Estimated by a model fitted to DFT

estimated HSE06 run on HfZrO4 (space group Pc, monoclinic), Si-N pair (Si_Zr–N_O), an ordered alloy finished: E_bind (Fermi level at the host's own trapped hole's level, energy released on pairing) = 2.78 eV
ML-estimated HSE06 run on zinc-blende GaP (space group F-43m), S on P's site next to Zr on Ga's site finished: E_bind (S_P^• + Zr_Ga′ → (S_P–Zr_Ga)^×, energy released on pairing) = 0.89 eV
ML-r2SCAN run on zinc-blende GaAs (space group F-43m, cubic), Mn interstitial migration, +3 charge state finished: migration barrier = 0.96 eV
surrogate HSE06 run on wurtzite GaN (space group P6_3mc, hexagonal), F-Si pair (F_i–Si_N) finished: E_bind (Si_N^• + F_i′ → (Si_N–F_i)^×, energy released on pairing) = 1.75 eV
ML-predicted HSE06 run on monoclinic HfO2 (space group P21/c), C on Hf's site next to Cd on Hf's site (remark: shallow levels aren't counted) finished: charge-state transition level (4-/6-) referenced to the VBM = 5.48 eV
ML-HSE06 run on alpha-Al2O3 (space group R-3c), Ge on Al's site next to interstitial Fe finished: E_bind (EF at the CBM, energy released on pairing) = 1.2 eV
ML-estimated HSE06 run on wurtzite AlN (space group P6_3mc, hexagonal), migration of the O_N–V_N pair, +4 charge state finished: migration barrier = 2.67 eV
ML-predicted HSE06 run on 4H-SiC (space group P63mc), Sb on C's site next to a vacancy of C (remark: shallow levels aren't counted) finished: charge-state transition level (1+/0) under the CBM = 0.98 eV
ML-estimated HSE06 run on β-Si3N4, Sr-Si pair (Sr_Si–Si_N) (remark: shallow levels aren't counted) finished: charge-state transition level (3+/2+) referenced to the VBM = 1.28 eV
estimated HSE06 run on hafnon (HfSiO4), vacancy-Mg pair (V_O–Mg_Si) finished: E_bind (Mg_Si^× + V_O^•• → (Mg_Si–V_O)^••, energy released on pairing) = 1.96 eV
ML-predicted r2SCAN run on InGaZnO4 (space group P2/m), Co migration by the interstitial mechanism, ordered crystalline, charge +3 finished: migration barrier = 1.22 eV
estimated HSE06 run on zinc-blende ZnSe, Zr-C pair (Zr_Zn–C_Zn) finished: E_bind (neutral defects, energy released on pairing) = 1.33 eV
surrogate HSE06 run on monoclinic ZrO2 (space group P21/c), C on Zr's site next to Ta on Zr's site finished: E_bind (C_Zr^••• + Ta_Zr^• → (C_Zr–Ta_Zr)^••••, energy released on pairing) = -0.09 eV
ML-estimated r2SCAN run on bixbyite Sc2O3 (space group Ia-3, cubic), vanadium interstitial migration, +3 charge state finished: migration barrier = 1.87 eV
ML-HSE06 run on 2H-MoS2 (space group P6_3/mmc, hexagonal), Be-Na pair (Be_i–Na_Mo) finished: E_bind (neutral defects, energy released on pairing) = 3.85 eV
surrogate r2SCAN run on rutile GeO2 (space group P4_2/mnm, tetragonal), As interstitial migration, +1 charge state finished: migration barrier = 0.99 eV
estimated r2SCAN run on rock-salt MgO (space group Fm-3m, cubic), Cd interstitial migration, +2 charge state finished: migration barrier = 1 eV
estimated HSE06 run on low quartz (SiO2), O-F pair (O_i–F_O) finished: E_bind (F_O^• + O_i′ → (F_O–O_i)^×, energy released on pairing) = 3.35 eV
surrogate HSE06 run on diamond cubic Si (space group Fd-3m), Mn on Si's site next to P on Si's site finished: E_bind (EF at the VBM, energy released on pairing) = 0.02 eV
ML-predicted HSE06 run on bixbyite In2O3 (space group Ia-3, cubic), Cl-Se pair (Cl_i–Se_O) finished: E_bind (neutral defects, energy released on pairing) = 0.14 eV
surrogate HSE06 run on zircon (ZrSiO4), W-Na pair (W_Zr–Na_Zr) (remark: shallow levels aren't counted) finished: charge-state transition level (2-/3-) referenced to the VBM = 4.86 eV
estimated HSE06 run on 2H-WSe2, Re-Fe pair (Re_W–Fe_W) (remark: shallow levels aren't counted) finished: charge-state transition level (1+/1-) under the CBM = 0.81 eV
surrogate HSE06 run on bixbyite Y2O3, Zn-Cu pair (Zn_Y–Cu_Y) (remark: shallow levels aren't counted) finished: charge-state transition level (2-/3-) referenced to the VBM = 2.96 eV
ML-estimated r2SCAN run on tetragonal SnO (space group P4/nmm, tetragonal), migration of the S_O–V_O pair, +2 charge state finished: migration barrier = 1.44 eV
ML-HSE06 run on rutile SnO2 (space group P4_2/mnm, tetragonal), Si-Be pair (Si_O–Be_Sn) finished: E_bind (Be_Sn′′ + Si_O^•••• → (Be_Sn–Si_O)^••, energy released on pairing) = 5.32 eV
surrogate HSE06 run on β-Ga2O3, Ge-As pair (Ge_Ga–As_O) (remark: shallow levels aren't counted) finished: charge-state transition level (2+/1+) referenced to the VBM = 1.9 eV
ML-predicted r2SCAN run on hexagonal BN (space group P6_3/mmc, hexagonal), Au interstitial migration, neutral finished: migration barrier = 0.27 eV
surrogate r2SCAN run on diamond-cubic Ge (space group Fd-3m, cubic), migration of the Sb_Ge–V_Ge pair, +1 charge state finished: migration barrier = 0.99 eV
ML-r2SCAN run on zinc-blende InP (space group F-43m, cubic), Ti interstitial migration, +1 charge state finished: migration barrier = 1.28 eV
ML-predicted HSE06 run on Si2N2O (space group Cmc21), C migration by the interstitial mechanism, orthorhombic, charge -2 finished: migration barrier = 2.15 eV
surrogate HSE06 run on 2H-WS2, F-Ti pair (F_i–Ti_W) (remark: shallow levels aren't counted) finished: charge-state transition level (1-/2-) under the CBM = 0.77 eV
ML-HSE06 run on anatase TiO2 (space group I41/amd), Cl on O's site next to Mg on Ti's site (remark: shallow levels aren't counted) finished: charge-state transition level (3+/1+) referenced to the VBM = 1.08 eV